Machine-learning estimates, not calculations

{"compound": "P4/mmm SrNb4O6(001) on I-42d MgSiAs2(101)", "method": "surrogate r2SCAN+rVV10", "remark": "this method failed a lab check: work of separation", "work of separation [J/m²]": 1.13}
{"compound": "Ta2Te3(20-1)/NbGa3(112)", "method": "surrogate r2SCAN+rVV10", "work of separation [J/m²]": 0.82}
{"compound": "Pd7Se2(001)/NaCl(100)", "method": "surrogate r2SCAN+rVV10", "remark": "this method failed a lab check: work of separation", "work of separation [J/m²]": 0.54}
{"compound": "Im-3m Ta(110) on Fm-3m NiSi2(111)", "method": "surrogate r2SCAN+rVV10", "work of separation [J/m²]": 3.89}
{"compound": "Bi2Ir2O7(100)/AuZn(100)", "method": "surrogate r2SCAN+rVV10", "work of separation [J/m²]": 2.7}
{"compound": "WSi2(110)/Zr3Al3C5(0001)", "method": "surrogate r2SCAN+rVV10", "work of separation [J/m²]": 2.9}
{"compound": "P63/mmc ZrNi3(10-10) on Fm-3m Na2Te(110)", "method": "surrogate r2SCAN+rVV10", "remark": "this method failed a lab check: work of separation", "work of separation [J/m²]": 1.23}
{"compound": "ThRh3(111)/Pt2B(0001)", "method": "surrogate r2SCAN+rVV10", "work of separation [J/m²]": 3.95}
{"compound": "Sb2Te(0001)/Se(10-10)", "method": "surrogate r2SCAN+rVV10", "remark": "this method failed a lab check: work of separation", "work of separation [J/m²]": 0.27}
{"compound": "LiTl(110)/Pd3Sn(111)", "method": "surrogate r2SCAN+rVV10", "work of separation [J/m²]": 2.02}
{"compound": "Fm-3m Rh(111) on Pm-3m MgAg(110)", "method": "surrogate r2SCAN+rVV10", "work of separation [J/m²]": 3.48}
{"compound": "Al(111)/MgWO4(010) (wolframite type)", "method": "surrogate r2SCAN+rVV10", "remark": "this method failed a lab check: a work of adhesion's change between two substrates", "work of separation [J/m²]": 0.64}